## Rb4SnO6 (P2_12_12)
ML-HSEsol results
estimated SOC-corrected band gap: 4.06 eV

## MoTa6 (R-3m)
ML-r²SCAN results
estimated SOC-corrected band gap: 0.00 eV

## BiAg3Ca2Se5 (R-3)
ML-r²SCAN results
estimated SOC-corrected band gap: 0.94 eV

## Bi4SnS7 (Pmn2_1)
ML-HSE06 results
estimated SOC-corrected band gap: 0.88 eV

## CuMg2P4C (Cmm2)
ML-HSE06 results
estimated SOC-corrected band gap: 0.07 eV

## Sn2RuAg (Cmcm)
ML-r²SCAN results
estimated SOC-corrected band gap: 0.00 eV

## Ag2In2Se3Te (C2)
ML-HSE06+D3 results
estimated SOC-corrected band gap: 0.89 eV

## Rb2Sr2NpO6 (C2/m)
ML-r²SCAN results
estimated SOC-corrected band gap: 1.98 eV

## Bi2SnLiSb (R-3m)
ML-r2SCAN+rVV10 results
estimated SOC-corrected band gap: 0.00 eV

## AuPdZr4 (P4/mcc)
ML-r²SCAN results
estimated SOC-corrected band gap: 0.00 eV

## SnBeBa2Se4 (I-4)
ML-r²SCAN results
estimated SOC-corrected band gap: 1.26 eV

## In3IrO6 (R3)
ML-r²SCAN results
estimated SOC-corrected band gap: 0.38 eV

## Cu6Ca2As5 (C2/m)
ML-r²SCAN results
estimated SOC-corrected band gap: 0.00 eV

## Al8Ag7NaO16 (P-6m2)
ML-HSE06 results
estimated SOC-corrected band gap: 2.71 eV

## PdCuP2O7 (C2/c)
ML-r²SCAN results
estimated SOC-corrected band gap: 1.04 eV

## NiBa2N2 (I4/mmm)
ML-r²SCAN results
estimated SOC-corrected band gap: 0.79 eV